ML estimates for materials that may not exist (not calculations):

Crystal; Symmetry; Theory; Energy of the next conduction band above the lowest one [eV]
SnNaK₂OF₅; I4mm, #107; ML-DFT-r2SCAN; 3.81
AgKSe₂; P4/mbm, #127; ML-r2SCAN+rVV10; 0.10
InNbF6; R-3m; ML-DFT-r2SCAN; 0.00
C₇H₅N₃OS; P2₁/c, #14; ML-r2SCAN+rVV10; 0.00
Ga₆CuAsS₅; P31m, #157; ML-DFT-r2SCAN; 0.39
TiBi₃Ag₃S₈; R3̄m, #166; ML-DFT-r2SCAN; 0.00
AgLaBaTeS₂; Cmcm, #63; ML-r2SCAN+rVV10; 0.17
SnCa₈P₃H₃; I4₁/amd, #141; ML-DFT-r2SCAN; 0.05
CdSrP₁₄; Pnma, #62; ML-DFT-r2SCAN; 0.00
Pb₃Rb₂Cl₈; C2/m, #12; ML-r2SCAN+rVV10; 0.45
InHg₂AgTe₄; I4̄2m, #121; ML-r2SCAN+rVV10; 1.95
Hg₁₃H₁₀N₄O₄; P1̄, #2; ML-r2SCAN+rVV10; 0.55
HgMgNa₂F₆; C2/m, #12; ML-DFT-r2SCAN; 4.33
Ba₂PbSrO₂S₂; P3m1, #156; ML-DFT-r2SCAN; 0.75
BaZnAs2O5; P3221; ML-DFT-r2SCAN; 0.17
CaTiO₃ (calcium titanate); P2₁/m, #11; ML-DFT-r2SCAN; 0.07
Ge₂H₅CuIPS; P31c, #159; ML-r2SCAN+rVV10; 0.32
Mn₆Mg₃Ge₄P₆S₂₃; C2/c, #15; ML-r2SCAN+rVV10; 0.03
AgHgSeCl; Pmma; ML-r2SCAN+rVV10; 0.68
Sn₇AuSr₈O₂₄; P1̄, #2; ML-DFT-r2SCAN; 1.52
C13H8AgF3N4O3Se2; P-1; ML-r2SCAN+rVV10; 0.10
CsAg2InBr6; R3; ML-r2SCAN+rVV10; 2.09
Sr3B6S4O8; R-3m; ML-r2SCAN+rVV10; 0.14
NaPd(BrO3)3; P-1; ML-DFT-r2SCAN; 0.32
P₅H₄ZnN₁₀; P1̄, #2; ML-r2SCAN+rVV10; 0.39
NaTeCl; P2₁/c, #14; ML-r2SCAN+rVV10; 0.07
RbPaTeO6; P-31c; ML-DFT-r2SCAN; 0.00
Be4B6O12Se; I-43m; ML-DFT-r2SCAN; 0.43
NdSI (neodymium sulfide iodide); R3̄m, #166; ML-r2SCAN+rVV10; 0.76
La2PbTiO6; P-3; ML-DFT-r2SCAN; 0.21
Mg₄SiN₄; P1̄, #2; ML-DFT-r2SCAN; 1.52
C₅H₅Br₃GaBi; P2₁/c, #14; ML-r2SCAN+rVV10; 0.00